Values estimated by a neural network (not calculations):

[ML-r2SCAN+rVV10] Ca2Pd2Bi (space group Immm): estimated band gap = 0.00 eV
[ML-r2SCAN+rVV10] bilayer AgI2 (remark: this method failed a lab check): work of separation = 0.253 J/m²
[ML-r2SCAN+rVV10 with HSE06 band edges] ML ZrNCl/Ag(110) (remark: this method failed a lab check): electron barrier = 0.08 eV
[ML-PBEsol] Ni3Pt2 (space group I4/mmm), (107) surface: surface energy = 2.14 J/m2
[ML-r2SCAN] Yb3Si5 contact on AlAs(001): interface energy = 0.25 J/m²
[ML-r2SCAN+rVV10] C8H10ScO4 (space group P-1): hole mass = 8.9 m_e
[ML-r2SCAN+rVV10] Al2O3-SiO2-ZrO2 glass (38.5 mol% SiO2 and 13.3 mol% ZrO2, balance Al2O3) (remark: a learned potential made the glass): Young's modulus = 124 GPa
[ML-r2SCAN+rVV10] F-43m BeTe(110) on I-42d AgAlSe2(101) (remark: this method failed a lab check): work of separation = 0.43 J/m²
[ML-r2SCAN with HSE06's shift] Te32Se32S19Ge17 glass (remark: a learned potential made the glass; this method failed a lab check): estimated Tauc gap = 1.08 eV
[ML-r2SCAN with HSE06's shift] B0.7Si0.3O0.27N0.92 glass (remark: a learned potential made the glass; this method failed a lab check): estimated Tauc gap = 4.39 eV
[ML-r2SCAN] Ca3Cu3Mg10RhZr (space group Pnma): formation energy = -0.12 eV/atom
[ML-HSE06] Al0.5Si0.46Ti0.04O1.29N0.3 glass (remark: a learned potential made the glass): estimated gap with tail states = 3.84 eV